Estimated by a model fitted to DFT

With surrogate HSE06, we obtain for Cu at an interstitial site directly beside Ti occupying one Hf site in HfO2 (Pca21) (remark: shallow levels aren't counted) a ε(-2/-3) above the valence band maximum of 5.39 eV.
With estimated r2SCAN, we obtain for the S_C–V_C complex [+1] in SiC (4H) an energy barrier for diffusion (excluding formation) of 4 eV.
With ML-estimated HSE06, we obtain for a complex of a single Ge atom replacing Ga and Cl on the N sublattice at nearest-neighbour separation in wurtzite GaN (remark: shallow levels aren't counted) a E_C − ε(+3/+1) of 1.11 eV.